Values estimated by a neural network for possibly hypothetical materials (not calculations):

## Sr3AlWN5(11-20) surface (R3c)
ML-r2SCAN+rVV10 results
ionization energy: 2.62 eV

## Sr2ZnO2Se (R3m)
ML-r²SCAN results
E_f: -2.30 eV atom⁻¹

## HfSn (P2_13)
ML-GGA-PBEsol results
K_0: 111 GPa

## amorphous Hf18Sb8Te74
ML-r2SCAN+rVV10 results
remark: a learned potential made the glass
Young's modulus E: 24.6 GPa